V4C2SbS in Cm by ML-r²SCAN -> estimated band-gap energy 0.00 eV
Ca3ScAlSb4 in Pnma, #62, temperature: 300 by ML-r²SCAN -> average lattice thermal conductivity κL at 300 K without isotope scattering (Boltzmann transport equation, r2SCAN) 1.80 W m-1 K-1
Li2MgBi2O5 in C2/m, #12 by ML-DD-RSH-CAM with spin-orbit coupling -> estimated band-gap energy 3.00 eV
Pnma LaRhO3(100) on P-3m1 La2O3(0001) by ML-r²SCAN+rVV10 (remark: this method failed a lab check) -> work of separation (WoS) 2.07 J/m^2
zinc fluorogermanate in R-3, #148 by ML-r²SCAN+rVV10 -> bulk modulus K 42.2 GPa
LiHfSnS4 in P222_1, #17, (101) face by ML-r²SCAN -> E_surf 0.33 J/m^2
LaCu2Ge2 in I4/mmm, #139 by ML-r²SCAN -> mean linear CTE at 300 K 13.9 10⁻⁶/K
NaSF5 in Pnma, #62 by ML-HSE -> estimated band-gap energy 6.87 eV
amorphous Ti0.33Nb0.33Ge0.17Si0.17O2.17 by ML-r²SCAN with HSE06's shift (remark: a learned potential made the glass; this method failed a lab check) -> estimated Eg (Tauc) 4.31 eV
Ge5CuSb3 in P6_3/mcm, #193, (10-10) face by ML-r²SCAN -> E_surf 0.45 J/m^2
NdMn2Cr2Si2 in Cmmm, #65 by ML-r²SCAN -> ΔEf -0.37 eV atom⁻¹
film of Sc5Si3 on Si(100), with Al segregation by ML-r²SCAN -> areal energy density of the interface 0.75 J/m^2
film of HfW2 on GaN(0001) by ML-r²SCAN with HSE06 band edges (remark: this method failed a lab check) -> electron barrier height 0.74 eV
cadmium silicon diarsenide in I-42d, #122, (110) face by an ML model of the study of adsorption in HSE06 (starting from r²SCAN's structures) -> E_ads(O) from HSE06 0.19 eV
film of Ti3Ga on Si(100) by ML-r²SCAN -> areal energy density of the interface 0.11 J/m^2
Sc2Ni2O5 in P4/mmm by ML-HSE -> ε_inf 4.78